compound  symmetry  method  high-frequency edge of the phonon DOS [cm-1]
Sr₄BTaO₈  C2/c  ML-r2SCAN meta-GGA  1151
MoRuSi  R3c  ML-r2SCAN meta-GGA  403